Machine-learning estimates, not calculations

{"formula": "m-ZrO2", "case": "vacancy–boron defect pair (Va_O–B_Zr)", "xc": "estimated HSE06", "binding energy (positive if they attract) (B_Zr(-1) + v_O(+2) → B_Zr–v_O(+1)) [eV]": 1.65}
{"formula": "cubic BAs", "sg": "F-43m", "case": "Fe on B's site next to interstitial Cr", "xc": "estimated HSE06", "binding energy (positive if they attract) (Fermi level at the valence band's top) [eV]": 0.06}
{"formula": "α-quartz SiO2", "sg": "P3221", "case": "C on Si's site next to Sr on Si's site", "xc": "ML-HSE06", "binding energy (positive if they attract) (Fermi level at mid-gap) [eV]": 1.33}
{"formula": "zinc-blende GaP", "sg": "F-43m", "case": "F on P's site next to Se on P's site", "xc": "ML-estimated HSE06", "binding energy (positive if they attract) (F_P(0) + Se_P(+1) → F_P–Se_P(+1)) [eV]": 0.53}
{"formula": "wurtzite GaN", "sg": "P63mc", "case": "Hf on Ga's site next to interstitial Be", "xc": "ML-estimated HSE06", "binding energy (positive if they attract) (Hf_Ga(+1) + Be_i(+2) → Hf_Ga–Be_i(+3)) [eV]": -0.89}
{"formula": "diamond cubic Si", "sg": "Fd-3m", "case": "In on Si's site next to interstitial Cl", "xc": "ML-predicted HSE06", "binding energy (positive if they attract) (between neutral defects) [eV]": 1.66}
{"formula": "h-BN", "sg": "No. 194", "case": "silicon–nitrogen defect pair (Si_N–N_B)", "xc": "ML-predicted HSE06", "binding energy (positive if they attract) (N_B(+2) + Si_N(+1) → N_B–Si_N(+3)) [eV]": 2.48}
{"formula": "ferroelectric orthorhombic HfO2", "case": "vacancy–yttrium defect pair (Va_Hf–Y_Hf)", "xc": "surrogate HSE06", "binding energy (positive if they attract) (Fermi level at mid-gap) [eV]": -0.44}
{"formula": "ZrHfO4", "sg": "No. 7", "case": "arsenic–aluminum defect pair (As_O–Al_Zr), alloy with ordered site occupancy", "xc": "ML-predicted HSE06", "binding energy (positive if they attract) (Fermi level at the host's own trapped hole's level) [eV]": 2.57}
{"formula": "monoclinic Ga2O3", "case": "lithium–hafnium defect pair (Li_i–Hf_Ga)", "xc": "ML-HSE06", "binding energy (positive if they attract) (Fermi level at mid-gap) [eV]": -0.39}
{"formula": "cubic Y2O3", "sg": "No. 206", "case": "hydrogen–molybdenum defect pair (H_i–Mo_Y)", "xc": "ML-estimated HSE06", "binding energy (positive if they attract) (Mo_Y(0) + H_i(-1) → Mo_Y–H_i(-1)) [eV]": 0.35}
{"formula": "cubic diamond (C)", "case": "fluorine–oxygen defect pair (F_i–O_C)", "xc": "ML-predicted HSE06", "binding energy (positive if they attract) (Fermi level at the conduction band's bottom) [eV]": 0.92}